Machine-learning estimates, not calculations

Compound; Space group; Case; Method; Result
Sc2O3; Ia-3; fluorine migration by the vacancy mechanism, bixbyite, on O's site, paired with a vacancy of O, charge +1; ML-predicted r2SCAN; activation energy for migration 2.22 eV
HfO2; P21/c; mobile interstitial Pd, q = +2, monoclinic; ML-predicted HSE06; diffusion barrier 3.72 eV
θ-Al2O3; -; N atom at an interstitial site in the +1 charge state; ML-estimated r2SCAN; migration barrier 1.56 eV
TiO2; -; Ca_Ti–V_Ti pair [-6], anatase; ML-predicted r2SCAN; migration barrier 2.13 eV